{"formula": "TaAs(001) contact on CaF₂(110)", "xc": "ML-r²SCAN+rVV10 with HSE06 band edges", "remark": "this method failed a lab check", "electron barrier [eV]": 2.16}
{"formula": "La₃SAl₅", "sg": "#193", "case": "La–S exchange defect, charge: 0", "xc": "ML-r²SCAN+rVV10", "energy to exchange two nearby atoms [eV]": 4.08}